Values estimated by a neural network for possibly hypothetical materials (not first-principles results)

1. BO₄PdSc (R3): ML-r²SCAN shifted to the HSE06 gap estimated absorption edge offset above E_g 0.080 eV
2. C₂₄H₂₀Br₂O₂ (P1̄): ML-r²SCAN+rVV10 shifted to the HSE06 gap estimated absorption edge offset above E_g 0.070 eV
3. H₁₆I₂N₈S₃₂Sn (P1̄): ML-r²SCAN+rVV10 shifted to the HSE06 gap estimated absorption edge offset above E_g 0.089 eV
4. C₈H₁₀MnBr₄O₆ (P2₁/c): ML-r²SCAN+rVV10 shifted to the HSE06 gap estimated absorption edge offset above E_g 0.100 eV
5. As₂KScSe₇ (C2): ML-r²SCAN+rVV10 shifted to the HSE06 gap estimated absorption edge offset above E_g 0.177 eV
6. Ga₂PoSi (I4̄2d): ML-r²SCAN+rVV10 shifted to the HSE06 gap estimated absorption edge offset above E_g 0.175 eV
7. CoH₄Rb (Pnma): ML-r²SCAN shifted to the HSE06 gap estimated absorption edge offset above E_g 0.069 eV
8. O₅RbUV (C2/c): ML-r²SCAN shifted to the HSE06 gap estimated absorption edge offset above E_g 0.144 eV
9. AlCl₆V (C2/c): ML-r²SCAN+U+rVV10 shifted to the HSE06 gap estimated absorption edge offset above E_g 0.108 eV
10. Si32H16I2N8Sn (P-1): ML-r²SCAN+rVV10 shifted to the HSE06 gap estimated absorption edge offset above E_g 0.200 eV
11. Sr5Ru3O12 (Pnma): ML-r²SCAN shifted to the HSE06 gap estimated absorption edge offset above E_g 0.077 eV
12. AgCuCdSiTe4 (I-4): ML-r²SCAN+rVV10 shifted to the HSE06 gap estimated absorption edge offset above E_g 0.059 eV
13. CsPa(LaO3)2 (C2/c): ML-r²SCAN shifted to the HSE06 gap estimated absorption edge offset above E_g 0.335 eV
14. Rb2MnI3F (Immm): ML-r²SCAN+U+rVV10 shifted to the HSE06 gap estimated absorption edge offset above E_g 0.385 eV
15. Br₈Cd₆Cl₁₆La₃Rb₃ (Cc): ML-r²SCAN+rVV10 shifted to the HSE06 gap estimated absorption edge offset above E_g 0.197 eV
16. AlF₂Nd₁₀O₂₀Sc₃ (C2/m): ML-r²SCAN shifted to the HSE06 gap (remark: 4f levels left out) estimated absorption edge offset above E_g 0.371 eV
17. Al₂PbS₄ (Cccm): ML-r²SCAN shifted to the HSE06 gap estimated absorption edge offset above E_g 0.229 eV
18. Cr₃O₁₆P₄Pd (Pm): ML-r²SCAN+U shifted to the HSE06 gap estimated absorption edge offset above E_g 0.089 eV
19. Bi₄Co₆O₄₀Sc₉Sn₆ (P3̄m1): ML-r²SCAN+U shifted to the HSE06 gap estimated absorption edge offset above E_g 0.349 eV
20. C₄H₈Cl₄O₂Sn (R32): ML-r²SCAN+rVV10 shifted to the HSE06 gap estimated absorption edge offset above E_g 0.119 eV
21. AlLi₂Na₃O₈Si₂ (Cmce): ML-r²SCAN shifted to the HSE06 gap estimated absorption edge offset above E_g 0.650 eV
22. Cl₆Fr₂RbY (Fm3̄m): ML-r²SCAN+rVV10 shifted to the HSE06 gap estimated absorption edge offset above E_g 0.119 eV
23. C₁₈H₂₂P₂O₄ (P1): ML-r²SCAN+rVV10 shifted to the HSE06 gap estimated absorption edge offset above E_g 0.059 eV
24. F₃₀Ge₂Sr₅Ti₃ (Pbam): ML-r²SCAN+U shifted to the HSE06 gap estimated absorption edge offset above E_g 0.144 eV